Calculated results with some random noise added

monoclinic ordered Hf0.5Zr0.5O2 (Pc, #7), (La_Zr + C_O) complex, alloy in an ordered configuration / approximate hybrid DFT (HSE06) / binding energy Eb (C_O^{0} + La_Zr^{-1} ⇌ (C_O–La_Zr)^{-1}, > 0 is attractive): 0.24 eV
monoclinic HfO2 (P21/c), F on O's site next to Sn on Hf's site / approximate hybrid DFT (HSE06) / binding energy Eb (F_O^{+1} + Sn_Hf^{0} ⇌ (F_O–Sn_Hf)^{+1}, > 0 is attractive): 0.37 eV
zinc blende aluminum arsenide (F-43m, #216), interstitial Ag (Ag_i) diffusion, 1+ charge state / approximate hybrid DFT (HSE06) / three-dimensional migration energy: 0.49 eV
zinc blende indium phosphide (F-43m, #216), interstitial Sb (Sb_i) diffusion, 3+ charge state / approximate DFT (r2SCAN) / three-dimensional migration energy: 0.95 eV
rhombohedral LaAlO3 (R-3c), N on O's site next to N on O's site / approximate hybrid DFT (HSE06) / binding energy Eb (N_O^{-1} + N_O^{-1} ⇌ (N_O–N_O)^{-2}, > 0 is attractive): -0.58 eV
4H-silicon carbide (P63mc, #186), (V_Si + O_C) complex / approximate hybrid DFT (HSE06) (remark: v_Si can rearrange into a lower defect) / binding energy Eb (O_C^{+1} + V_Si^{-1} ⇌ (O_C–V_Si)^{0}, > 0 is attractive): 5.08 eV
α-quartz silica (P3221, #154), (C_O + As_Si) complex / approximate hybrid DFT (HSE06) (remark: As_Si–C_O(+1) can rearrange into a lower defect; As_Si–C_O can rearrange into a lower defect; the host may rearrange around As_Si–C_O(+2)) / double donor level (+1/+2) above Ev: 0.86 eV
beta-silicon nitride, (V_Si + P_Si) complex / approximate hybrid DFT (HSE06) (remark: P_Si–v_Si(-5) may not be converged; P_Si–v_Si can rearrange into a lower defect; v_Si(-4) may not be converged; v_Si can rearrange into a lower defect) / binding energy Eb (P_Si^{-1} + V_Si^{-4} ⇌ (P_Si–V_Si)^{-5}, > 0 is attractive): -0.76 eV
monoclinic ZrO2 (P21/c), Ti on Zr's site next to interstitial O / approximate hybrid DFT (HSE06) / double donor level (+1/+2) above Ev: 1.23 eV
wurtzite AlN (P63mc), S on N's site next to interstitial N / approximate hybrid DFT (HSE06) (remark: the host may rearrange around S_N–N_i(+2)) / double donor level (+1/+2) above Ev: 1.21 eV
wurtzite gallium nitride (P63mc, #186), (N_i + O_N) complex / approximate hybrid DFT (HSE06) (remark: O_N–N_i(-2) has rearranged away from the named sites) / binding energy Eb (O_N^{+1} + N_i^{-1} + 2 e⁻ ⇌ (O_N–N_i)^{-2}, > 0 is attractive): 2.36 eV
zinc blende ZnTe, point defect Cl_Te / approximate hybrid DFT (HSE06) (remark: the host may rearrange around Cl_Te(-1)) / transition level (−1/+1) above Ev: 1.65 eV